# Values estimated by a neural network for known or invented materials

We ran an ML model of a learned potential on a-Ge₄₀Te₁₈Se₄₂ and found that its density is 4.66 g/cm³.
When amorphous Al48La46Si6 oxide is calculated with an ML model of a learned potential, the density is 4.66 g/cm³.